{"formula": "trigonal Br4 Cl3 Nb3 Te1", "sg": "P3m1", "xc": "ML-r²SCAN+SOC", "linear spin-splitting coefficient for holes [eV Å]": 0.093}
{"formula": "tetragonal Cl1 F6 Rb2", "sg": "I4/mmm", "xc": "ML-r²SCAN+SOC", "linear spin-splitting coefficient for holes [eV Å]": 0.000}